Sr<sub>2</sub>Mg<sub>3</sub>Fe<sub>2</sub>Pb (P6<sub>3</sub>/mmc) / ML-r2SCAN meta-GGA / mean imaginary part of the interband dielectric function from 800 to 2500 nm: 30
CaLaInAgAu<sub>2</sub> (Pmm2) / ML-r2SCAN meta-GGA / mean imaginary part of the interband dielectric function from 800 to 2500 nm: 35
Pd<sub>3</sub>Au<sub>4</sub>Ag<sub>4</sub> (Immm) / ML-r2SCAN meta-GGA / mean imaginary part of the interband dielectric function from 800 to 2500 nm: 20
PtZnGe (Pnma) / ML-r2SCAN meta-GGA / mean imaginary part of the interband dielectric function from 800 to 2500 nm: 44
Al<sub>2</sub>PtSn<sub>4</sub> (C2/m) / ML-r2SCAN meta-GGA / mean imaginary part of the interband dielectric function from 800 to 2500 nm: 48
Zr<sub>3</sub>CN<sub>2</sub> (P-3m1) / ML-r2SCAN meta-GGA / mean imaginary part of the interband dielectric function from 800 to 2500 nm: 6
La<sub>4</sub>Bi<sub>2</sub>O (I4/mmm) / ML-r²SCAN+rVV10 / mean imaginary part of the interband dielectric function from 800 to 2500 nm: 20
PdGeSe (P2<sub>1</sub>/c) / ML-r2SCAN meta-GGA / mean imaginary part of the interband dielectric function from 800 to 2500 nm: 14
Ga<sub>3</sub>Ni<sub>6</sub>Pd<sub>13</sub>Pt<sub>3</sub> (P-43n) / ML-r2SCAN meta-GGA / mean imaginary part of the interband dielectric function from 800 to 2500 nm: 54
Hf3Rh4Fe (P4/mmm) / ML-r2SCAN meta-GGA / mean imaginary part of the interband dielectric function from 800 to 2500 nm: 30
CaBaCo2N2 (P-4m2) / ML-r2SCAN meta-GGA / mean imaginary part of the interband dielectric function from 800 to 2500 nm: 15
CrRh5P (P4/mmm) / ML-r2SCAN meta-GGA / mean imaginary part of the interband dielectric function from 800 to 2500 nm: 60
Au<sub>6</sub>Ag<sub>2</sub>Ge (C2/m) / ML-r2SCAN meta-GGA / mean imaginary part of the interband dielectric function from 800 to 2500 nm: 52
Nb<sub>3</sub>In<sub>4</sub>Te<sub>3</sub>Se<sub>12</sub> (I4/mcm) / ML-r²SCAN+rVV10 / mean imaginary part of the interband dielectric function from 800 to 2500 nm: 5
La<sub>2</sub>Ru<sub>4</sub>AlSn<sub>3</sub> (P-4m2) / ML-r2SCAN meta-GGA / mean imaginary part of the interband dielectric function from 800 to 2500 nm: 32
TaRhIr (P-62m) / ML-r2SCAN meta-GGA / mean imaginary part of the interband dielectric function from 800 to 2500 nm: 34
V3SnC2 (Pmmm) / ML-r2SCAN meta-GGA / mean imaginary part of the interband dielectric function from 800 to 2500 nm: 40
YSc<sub>2</sub>ZrAs<sub>4</sub> (P2/m) / ML-r2SCAN meta-GGA / mean imaginary part of the interband dielectric function from 800 to 2500 nm: 6
AgGaAl4 (P21/m) / ML-r2SCAN meta-GGA / mean imaginary part of the interband dielectric function from 800 to 2500 nm: 90
Pt3Ge (I4/mmm) / ML-r2SCAN meta-GGA / mean imaginary part of the interband dielectric function from 800 to 2500 nm: 35
GaTaNb<sub>3</sub> (Cmcm) / ML-r2SCAN meta-GGA / mean imaginary part of the interband dielectric function from 800 to 2500 nm: 53
HfCo<sub>3</sub>Al<sub>2</sub> (P-3m1) / ML-r2SCAN meta-GGA / mean imaginary part of the interband dielectric function from 800 to 2500 nm: 22
ScPtCu<sub>2</sub> (I4/mmm) / ML-r2SCAN meta-GGA / mean imaginary part of the interband dielectric function from 800 to 2500 nm: 12
Ba3Mg3Ta3Al9B (Imm2) / ML-r2SCAN meta-GGA / mean imaginary part of the interband dielectric function from 800 to 2500 nm: 36
V<sub>12</sub>Co<sub>3</sub>Ni (Fm-3m) / ML-r2SCAN meta-GGA / mean imaginary part of the interband dielectric function from 800 to 2500 nm: 74
LiYb<sub>6</sub>Cu<sub>22</sub> (Fm-3m) / ML-r2SCAN meta-GGA / mean imaginary part of the interband dielectric function from 800 to 2500 nm: 52
Ba<sub>4</sub>Mg<sub>6</sub>PN<sub>3</sub> (P-6m2) / ML-r²SCAN+rVV10 / mean imaginary part of the interband dielectric function from 800 to 2500 nm: 10
PdPt<sub>3</sub>Si<sub>2</sub> (Pmc2<sub>1</sub>) / ML-r2SCAN meta-GGA / mean imaginary part of the interband dielectric function from 800 to 2500 nm: 28
PaSi<sub>13</sub> (Fm-3c) / ML-r2SCAN meta-GGA / mean imaginary part of the interband dielectric function from 800 to 2500 nm: 18
ZrYAs<sub>2</sub> (P-6m2) / ML-r2SCAN meta-GGA / mean imaginary part of the interband dielectric function from 800 to 2500 nm: 13
Ca2Ni2Pt (Immm) / ML-r2SCAN meta-GGA / mean imaginary part of the interband dielectric function from 800 to 2500 nm: 28
V6BN2 (P-62m) / ML-r2SCAN meta-GGA / mean imaginary part of the interband dielectric function from 800 to 2500 nm: 50